Crystal, Space group, System, Functional, Result
PtTiS4, P2/c, -, ML-r2SCAN+rVV10, predicted band gap 0.46 eV
K₂PbNpSe₄, "P2/m, monoclinic", -, ML-r2SCAN+rVV10, hole mass 0.90 m_e
Cu₂MgSiS₄, "Pmn2₁, orthorhombic", "(001) surface, from the bulk band edges", ML-r2SCAN, ionization potential 5.18 eV
Rb₂BaU₂S₇, "I4/mmm, tetragonal", -, ML-r2SCAN+rVV10, shear modulus 20.4 GPa